Surrogate-model predictions

Within ML-r2SCAN+rVV10, the Pb(111)/ZnCl$_{2}$(010) interface (remark: this method failed a lab check: work of separation) is found to have a work of separation per unit area of 0.3 J/m².
Within ML-r2SCAN+rVV10, B-terminated ScB$_{2}$(0001) covered by AgMg(110) (remark: this method has passed no lab check, and failed one on pairs that react) is found to have an interface separation energy of 3.2 J/m².
Within ML-r2SCAN+rVV10, the ThNi$_{2}$(0001)/Pb(100) interface is found to have a work of separation per unit area of 2.4 J/m².
Within ML-r2SCAN+rVV10, I41/amd YSi2(001) on Pm-3m PrHg(111) is found to have a work of separation per unit area of 2 J/m².
Within ML-r2SCAN+rVV10, the Ti$_{5}$Al$_{2}$C$_{3}$(0001)/ZrTe(10-10) interface is found to have a work of separation per unit area of 2.6 J/m².
the Er(10-11)/hexagonal MoTe$_{2}$(0001) interface was studied in ML-r2SCAN+rVV10 (remark: this method failed a lab check: work of separation), where its work of separation per unit area equals 1.7 J/m².
Pnma SrY2O4(001) on Pnma P2O5(100) was studied in ML-r2SCAN+rVV10, where its work of separation per unit area equals 0.7 J/m².
P4/mbm Hf3Ge2(100) on F-43m BeSe(110) was studied in ML-r2SCAN+rVV10 (remark: this method failed a lab check: work of separation), where its work of separation per unit area equals 1.2 J/m².
MoO$_{2}$(100) covered by Hf(0001) was studied in ML-r2SCAN+rVV10 (remark: this method has passed no lab check, and failed one on pairs that react), where its interface separation energy equals 3.8 J/m².
Within ML-r2SCAN+rVV10, the NdOBr(001)/LiF(100) interface is found to have a work of separation per unit area of 0.2 J/m².
Within ML-r2SCAN+rVV10, I4/mcm Zr2Ni(110) on I4/mmm MoSi2(110) is found to have a work of separation per unit area of 3.8 J/m².
Within ML-r2SCAN+rVV10, the monoclinic Al$_{2}$O$_{3}$(100)/Ba$_{3}$Nb$_{2}$O$_{8}$(01-15) interface is found to have a work of separation per unit area of 1.1 J/m².
Within ML-r2SCAN+rVV10, the PbS(111)/SrZrN$_{2}$(10-14) interface is found to have a work of separation per unit area of 0.8 J/m².
Within ML-r2SCAN+rVV10, the Lu(0001)/MoSi$_{2}$(101) interface is found to have a work of separation per unit area of 3.8 J/m².
the Pt$_{2}$Te$_{3}$(0001)/α-W(110) interface was studied in ML-r2SCAN+rVV10, where its work of separation per unit area equals 2 J/m².
Within ML-r2SCAN+rVV10, P4/mmm FePt(001) on I-42d MgGeP2(110) (remark: this method failed a lab check: work of separation) is found to have a work of separation per unit area of 3.2 J/m².
the As(0001)/LaAsTe(001) interface was studied in ML-r2SCAN+rVV10 (remark: this method failed a lab check: work of separation), where its work of separation per unit area equals 0.5 J/m².
Within ML-r2SCAN+rVV10, Fd-3m Bi2Ru2O7(111) on P-3m1 MgCl2(0001) (remark: this method failed a lab check: work of separation) is found to have a work of separation per unit area of 0.4 J/m².
Within ML-r2SCAN+rVV10, the ZrB$_{12}$(100)/TcP$_{3}$(100) interface (remark: this method failed a lab check: work of separation) is found to have a work of separation per unit area of 2.6 J/m².
Within ML-r2SCAN+rVV10, the hexagonal Co(10-11)/V$_{6}$Si$_{5}$(110) interface is found to have a work of separation per unit area of 4.7 J/m².
Within ML-r2SCAN+rVV10, the Ta$_{5}$B$_{6}$(010)/AlAs(100) interface (remark: this method failed a lab check: work of separation) is found to have a work of separation per unit area of 1.9 J/m².
Within ML-r2SCAN+rVV10, the Ni$_{2}$In$_{3}$(10-10)/In(101) interface is found to have a work of separation per unit area of 1.9 J/m².
the Cd$_{2}$GeAs$_{4}$(001)/Cs$_{2}$TeCl$_{6}$(100) interface was studied in ML-r2SCAN+rVV10, where its work of separation per unit area equals 0.3 J/m².
the LaRhO$_{3}$(001)/Si(100) interface was studied in ML-r2SCAN+rVV10, where its work of separation per unit area equals 3 J/m².
the ZnCl$_{2}$(110)/RbErS$_{2}$(10-11) interface was studied in ML-r2SCAN+rVV10, where its work of separation per unit area equals 0.7 J/m².
Within ML-r2SCAN+rVV10, Pnma Sr3SiO(010) on P-31m CdAs2O6(10-10) is found to have a work of separation per unit area of 2.8 J/m².
Within ML-r2SCAN+rVV10, the Ti$_{2}$O(0001)/TaRu(101) interface is found to have a work of separation per unit area of 4.8 J/m².
Within ML-r2SCAN+rVV10, the TbAs(100)/MgF$_{2}$(101) interface (remark: this method failed a lab check: work of separation) is found to have a work of separation per unit area of 0.6 J/m².
Li$_{3}$PO$_{4}$(110) covered by Pb(001) was studied in ML-r2SCAN+rVV10 (remark: this method failed a lab check: a work of adhesion's change between two substrates), where its interface separation energy equals 0.3 J/m².
MgSiN$_{2}$(100) covered by Au(001) was studied in ML-r2SCAN+rVV10 (remark: this method failed its lab check), where its interface separation energy equals 1.5 J/m².
the Be(0001)/PdGe(101) interface was studied in ML-r2SCAN+rVV10, where its work of separation per unit area equals 2.5 J/m².
Within ML-r2SCAN+rVV10, the V$_{3}$Ge(110)/Zr$_{2}$Ni(110) interface is found to have a work of separation per unit area of 4 J/m².